# A fitted model's guesses

Compound  Symmetry  Functional  Single-crystal elastic constant C11 [GPa]
YZrIn2Ni3Pt  Pc, #7  ML-r2SCAN  190
Zr2ScN2  C2/m, #12  ML-r2SCAN  306
CsHgScF6  P312, #149  ML-r2SCAN  61
Na4Pr3Ge4  Immm  ML-r2SCAN  90